Learned estimates of DFT results for known or invented materials (not simulated directly):

We ran ML-DFT-r2SCAN on the (101) surface of BaMg2Ta6 (P2/m) and found that its specific surface energy is 1.1 J/m2.
When molybdenum containing dissolved antimony at 500 kelvin is calculated with ML-DFT-r2SCAN, the grain boundary segregation free energy is -1.2 eV.
When NaZnP (P6₃/mmc) is calculated with ML-DFT-HSE06, the estimated VBM–CBM gap is 1.8 eV.
We ran ML-r²SCAN+rVV10 on a Pt₃Sn(111)/BaF₂(110) stack (remark: this method failed a lab check) and found that its interfacial cleavage energy is 0.5 J/m2.
We ran ML-DFT-HSE06 on aluminum incorporated on the magnesium sublattice in Ba₂MgBiSb (Cmc2₁) (remark: further charges may be stable) and found that its (+/0) CTL above the VBM is 1.1 eV.
We ran ML-DFT-r2SCAN on MgCa₂SrO₄ (Imma) (remark: without LO-TO splitting) and found that its highest Γ-point phonon frequency is 530 1/cm.
When a Ce(001)/baddeleyite-type HfO₂(1̄11) stack is calculated with ML-r²SCAN+rVV10 (remark: this method failed a lab check), the interfacial cleavage energy is 1.8 J/m2.
We ran ML-r²SCAN+rVV10 on Sr3Cl2Br4 (Imma) and found that its estimated VBM–CBM gap is 5.2 eV.
When Nb2AlC on Si(001) is calculated with ML-r²SCAN with HSE06 band edges (remark: this method failed a lab check), the electron barrier height is 0.3 eV.
When fluorine incorporated on the sulfur sublattice in KNdS₂ (R3̄m) is calculated with ML-DFT-HSE06 (remark: further charges may be stable; 4f levels left out), the (0/-) CTL above the VBM is 3.3 eV.
When TiAu₂Cu₂ (C2/m) is calculated with ML-DFT-r2SCAN, the enthalpy of formation is -0.2 eV/atom.
When a film of Pm3̄m TmTl(100) on Pnma PbBr₂(001) is calculated with ML-r²SCAN+rVV10 with HSE06 band edges (remark: this method failed a lab check; 4f levels left out), the electron barrier height is 0.6 eV.
We ran ML-DFT-HSE06 on Hf₃TiSn₄O₁₂ (R3m) and found that its estimated VBM–CBM gap is 3.5 eV.
We ran ML-DFT-r2SCAN on the CuAs₃O₈ (11̄1) surface (P1̄) (from the bulk band edges) and found that its VBM depth below vacuum is 6.5 eV.
When Nd on O's site in NdY3As3PO16 (Immm) (in the growth that favours it most) is calculated with ML-r²SCAN+rVV10 with HSE06 band edges (remark: further charges may be stable), the defect formation energy at mid-gap is 4.9 eV.
We ran ML-DFT-r2SCAN on Ti7Mn2Cu4Pt5 (Pbcm) and found that its modulus of rigidity is 65 GPa.